Estimates from a network trained on simulations for materials that may not exist (not first-principles results)

ML-r2SCAN run on Ti2Co (space group P1), single Co ↔ Ti site swap, charge: 0 finished: site-exchange energy for two neighboring atoms = 1.25 eV
ML-r2SCAN with HSE06 band edges run on BeCo–β-Ga2O3(001) interface (remark: this method failed a lab check) finished: n-SBH = -0.02 eV
ML-r2SCAN+rVV10 run on film of rhombohedral B6P(0001) on rhombohedral CuAlO2(01-12) (remark: this method failed a lab check) finished: work of separation W_sep = 1.94 J/m^2
ML-PBEsol+U run on Mg4V2O9 (space group P-3c1) (remark: without LO-TO splitting) finished: maximum zone-center phonon frequency (no LO-TO splitting) = 791 1/cm
ML-r2SCAN+rVV10 with HSE06 band edges run on Sr-ended orthorhombic perovskite-type SrZrO3(010) covered by Cd(0001) finished: n-SBH = 2.11 eV
ML-r2SCAN run on BeTiN2 (space group P4/nmm) finished: ε_elec from r2SCAN = 8.6
ML-r2SCAN+rVV10 run on 1L GaSe contacted by Nb2CS2 finished: unrelaxed work of adhesion = 0.28 J/m^2
ML-r2SCAN run on Y3Au/a-HfO2 stack (remark: a learned potential made the glass; this method failed a lab check) finished: WF_eff = 3.28 eV